# A fitted model's guesses for materials that may not exist (not calculations)

With ML-r2SCAN+rVV10, we obtain for the (111) surface of CsGdHgTe3 (space group Cmcm) a surface energy of 0.39 J/m².
Calculations on the (10-17) facet of rhombohedral Na2ReBr6 (space group R-3) with ML-r2SCAN+rVV10 yield a surface energy of 0.19 J/m².
Calculations on the (10-1) facet of monoclinic SrSiO3 (space group C2/c) with ML-r²SCAN yield a surface energy of 0.77 J/m².
With ML-r²SCAN, we obtain for the (10-13) facet of hexagonal PdScCu4 (space group P6/mmm) a surface energy of 1.62 J/m².
With ML-r2SCAN+rVV10, we obtain for the (10-10) facet of hexagonal LiSnP (space group P6_3mc) a surface energy of 0.72 J/m².
Calculations on the (110) surface of Hf6Sn5 (space group P-421m) with ML-r²SCAN yield a surface energy of 1.35 J/m².
Calculations on the (110) surface of Ti4MnGaAl2 (space group P4/mmm) with ML-r²SCAN yield a surface energy of 1.76 J/m².
With ML-r2SCAN+rVV10, we obtain for the (021) facet of monoclinic Sr2BeCr2S6 (space group Cc) a surface energy of 0.83 J/m².